formula  method  segregation free energy at grain boundaries (ΔF_seg) [eV]
Y in the Ag matrix (T = 400 K)  ML-r²SCAN  -0.48
Be in the Cu matrix (T = 500 K)  ML-r²SCAN  -0.41
Co in hcp Co at 800 K  ML-r²SCAN  -0.10
Ru in the Al matrix (T = 450 K)  ML-r²SCAN  -0.48
Te in the Cu matrix (T = 400 K)  ML-r²SCAN  -0.97
V in the Ta matrix (T = 800 K)  ML-r²SCAN  -0.35
Cr in the Pd matrix (T = 850 K)  ML-r²SCAN  -0.05
Br in the Co matrix (T = 600 K)  ML-r²SCAN  -1.22
C in the W matrix (T = 600 K)  ML-r²SCAN  -2.84
C in the Mo matrix (T = 700 K)  ML-r²SCAN  -2.24
La in the Ni matrix (T = 800 K)  ML-r²SCAN  -2.19
Sb in the Au matrix (T = 450 K)  ML-r²SCAN  -0.38
O in the Ag matrix (T = 800 K)  ML-r²SCAN  -0.33
I in the Ru matrix (T = 900 K)  ML-r²SCAN  -1.40
P in the Ni matrix (T = 700 K)  ML-r²SCAN  -1.02
W in the Al matrix (T = 650 K)  ML-r²SCAN  -0.35